Estimated by a model fitted to DFT

We ran ML-HSE06 on Mg on Zr's site next to W on Zr's site in monoclinic ZrO2 (space group P21/c) and found that its binding energy with pair and constituents neutral is 4.79 eV.
When interstitial Na beside a Li interstitial in cubic InP (space group F-43m) is calculated with surrogate HSE06, the energy released by the reaction Li_i(+1) + Na_i(+1) → Li_i–Na_i(+2) is -0.27 eV.